Predictions of a model fitted to DFT for known or invented materials:

Task: estimate the ML-r2SCAN result for monoclinic SrTeO4 (space group P2_1/c, #14).
Answer: bulk modulus B 79 GPa

Q: What does ML-r2SCAN+rVV10 give for Na4(BH4)3Cl (space group I-42m)?
A: The bulk modulus B is 23.9 GPa.

Task: estimate the ML-r2SCAN result for monoclinic intermetallic MnNi3Cu4 (space group C2/m, #12).
Answer: bulk modulus B 175 GPa

Q: What does ML-r2SCAN give for rhombohedral intermetallic Ta2AlCr3 (space group R-3m, #166)?
A: The bulk modulus B is 225 GPa.

Q: What does ML-r2SCAN give for tetragonal calcium tin fluoride (CaSnF4) (space group P4/nmm, #129)?
A: The bulk modulus B is 40.6 GPa.

Q: What does ML-r2SCAN give for CaNi3Si2 (space group C2/m)?
A: The bulk modulus B is 123 GPa.

Task: estimate the ML-r2SCAN+rVV10 result for monoclinic Cu2SeSO8 (space group Cc, #9).
Answer: bulk modulus B 67 GPa

Task: estimate the ML-r2SCAN result for SrSnSiS4 (space group P21/m).
Answer: bulk modulus B 27.9 GPa

Q: What does ML-r2SCAN give for Ga4GeAs3 (space group P-43m)?
A: The bulk modulus B is 67 GPa.

Task: estimate the ML-r2SCAN+U result for rhombohedral cobalt yttrium indium oxide (CoYIn2O6) (space group R3, #146).
Answer: bulk modulus B 177 GPa

Q: What does ML-r2SCAN give for triclinic Y2Bi2Cl6O27 (space group P-1, #2)?
A: The bulk modulus B is 32.7 GPa.

Q: What does ML-PBEsol give for triclinic PbSiTeO6 (space group P1, #1)?
A: The bulk modulus B is 95 GPa.

Task: estimate the ML-r2SCAN+rVV10 result for NbInGa6Sb8 (space group F-43m).
Answer: bulk modulus B 54 GPa

Q: What does ML-r2SCAN give for Ag3Sr2Ca2Bi3F20 (space group Cmmm)?
A: The bulk modulus B is 73 GPa.

Q: What does ML-r2SCAN give for orthorhombic indium ruthenium osmium boride (In3Ru2OsB3) (space group Amm2, #38)?
A: The bulk modulus B is 178 GPa.

Q: What does ML-r2SCAN give for hexagonal Sb2P6Ru3Pt36 (space group P-6, #174)?
A: The bulk modulus B is 231 GPa.

Task: estimate the ML-r2SCAN result for Y5ZrGe3Si6 (space group Imm2).
Answer: bulk modulus B 92 GPa

Q: What does ML-r2SCAN give for orthorhombic cerium nickel boride (Ce2Ni21B6) (space group Imm2, #44)?
A: The bulk modulus B is 210 GPa.

Task: estimate the ML-r2SCAN result for orthorhombic intermetallic YPtZn2 (space group Cmcm, #63).
Answer: bulk modulus B 103 GPa

Task: estimate the ML-r2SCAN result for tetragonal Hf12Al4Ni3Ir5Pt6 (space group P4mm, #99).
Answer: bulk modulus B 189 GPa

Q: What does ML-r2SCAN+U+rVV10 give for monoclinic lithium molybdenum oxide (Li4Mo3O8) (space group C2, #5)?
A: The bulk modulus B is 106 GPa.

Task: estimate the ML-r2SCAN result for rhombohedral intermetallic Sc4NiRh2Au (space group R-3m, #166).
Answer: bulk modulus B 131 GPa

Q: What does ML-r2SCAN give for monoclinic NaFeGaF6·H2O (space group P2_1/c, #14)?
A: The bulk modulus B is 57 GPa.

Task: estimate the ML-r2SCAN result for tetragonal intermetallic Sc4MgRu3 (space group P4/mmm, #123).
Answer: bulk modulus B 107 GPa

Task: estimate the ML-r2SCAN result for triclinic Ca10AlTi8TaSi10O50 (space group P-1, #2).
Answer: bulk modulus B 139 GPa

Q: What does ML-r2SCAN give for trigonal tantalum titanium chromium boride (Ta3Ti7Cr7B15) (space group P312, #149)?
A: The bulk modulus B is 244 GPa.

Q: What does ML-r2SCAN give for orthorhombic calcium copper phosphide (CaCuP2) (space group Pnma, #62)?
A: The bulk modulus B is 76 GPa.

Task: estimate the ML-r2SCAN+rVV10 result for monoclinic KH3Se2O6 (space group P2_1, #4).
Answer: bulk modulus B 25.0 GPa

Q: What does ML-r2SCAN give for tetragonal LiSrCuSnSe4 (space group I-4, #82)?
A: The bulk modulus B is 38.9 GPa.

Q: What does ML-r2SCAN give for trigonal Cs3NaSc12Hf8N24 (space group P-3m1, #164)?
A: The bulk modulus B is 164 GPa.

Q: What does ML-r2SCAN give for tetragonal lanthanum rhodium copper silicide (LaRhCuSi2) (space group I-4m2, #119)?
A: The bulk modulus B is 127 GPa.

Q: What does ML-r2SCAN give for orthorhombic Cd6Si2Ni6H12Ru3 (space group Cmcm, #63)?
A: The bulk modulus B is 128 GPa.